formula & space group & theory & average speed of sound [km s⁻¹] \\
\hline
tetragonal GaBi$_{2}$Te (gallium bismuth telluride) & P4/mmm & ML-r2SCAN+rVV10 & 1.56 \\